NaScGaZr2N5 (R3m), (11-26) surface | ML-r2SCAN | E_surf: 1.53 J m⁻²
a-SiO2/(Po,Mg)Ox/a-HfO2 (Po:Mg = 75:25 in the interlayer) | ML-r2SCAN (remark: a learned potential made the glass; this method failed a lab check; the HfO2 is largely crystalline) | ΔVt: -0.782 V
LiAg2SbSe4 (I-4, tetragonal) | ML-r2SCAN+rVV10 | electron effective mass: 0.155 m₀
CdZrN2 (I41/amd, tetragonal), cadmium-on-zirconium antisite (CdZr) | ML-r2SCAN with HSE06 band edges (remark: further charges may be stable) | (0/-) defect level above the top of the valence band: 0.00 eV
(TiO2)0.655(Nb2O5)0.098(TeO2)0.195(Ta2O5)0.052 glass | ML-r2SCAN+rVV10 (remark: a learned potential made the glass) | E_form: -2.83 eV/atom
palladium monosilicide/diamond(110) contact | ML-r2SCAN | interfacial energy: 3.92 J m⁻²
BaSrHfZrO6 (P21, monoclinic) | ML-HSE06 | ion-clamped dielectric constant: 4.08
YAuZn3 (Cmcm, orthorhombic) | ML-r2SCAN | plasma energy ħω_p: 5.33 eV
amorphous As39S47Te14 | ML-HSE06 (remark: a learned potential made the glass) | predicted band gap excluding tail states: 2.15 eV
Pd6ScAs (I4/mmm, tetragonal) | ML-r2SCAN | plasma energy ħω_p: 4.03 eV
ML tin diselenide in contact with platinum(110) | ML-r2SCAN+rVV10 with HSE06 band edges (remark: this method failed a lab check) | φBn: 0.12 eV
MnPd3Cu4 (C2/m, monoclinic) | ML-r2SCAN | plasma energy ħω_p: 4.81 eV
LiF3 (Pnma, orthorhombic), temperature: 300 K | ML-r2SCAN | κ_lat without phonon-isotope scattering: 2.58 W/(m·K)
inverse spinel copper(II) gallate (P4122, tetragonal) | ML-r2SCAN+U and PBEsol+U | ion-clamped dielectric constant: 4.84
TlInS2 (I4/mcm), Mg on In's site | ML-r2SCAN+rVV10 with HSE06 band edges (remark: further charges may be stable) | (0/-) defect level above the top of the valence band: 0.00 eV
Ru (ruthenium) (P63/mmc, hexagonal), single tellurium impurity atom | ML-r2SCAN | ΔH_sol (elemental solute reference): 1.91 eV
ML h-BN in contact with titanium(10-10) | ML-r2SCAN+rVV10 with HSE06 band edges (remark: this method failed a lab check) | φBn: 1.81 eV
YPt2Zn3 (P6/mmm, hexagonal), neutral missing zinc atom (VZn), Zn-rich | ML-r2SCAN | energy of formation: 1.32 eV
BaYCuBi6O12 (P31c) | ML-evGW0 | predicted band gap Eg: 1.89 eV
Ca2BiTaO6 (Cmc21, orthorhombic) | ML-r2SCAN | electron effective mass: 1.24 m₀
MoF5 (molybdenum pentafluoride) (C2/c, monoclinic) | ML-HSE06 | predicted band gap Eg: 2.12 eV
ML palladium diselenide in contact with rhodium(111) | ML-r2SCAN+rVV10 with HSE06 band edges (remark: this method failed a lab check) | φBn: 1.02 eV
Pr2Eu6Th3Mg9 (P-1) | ML-r2SCAN | plasma energy ħω_p: 1.62 eV
BaCaNBr(01-11) (R3m, rhombohedral) | ML-r2SCAN | E_surf: 0.38 J m⁻²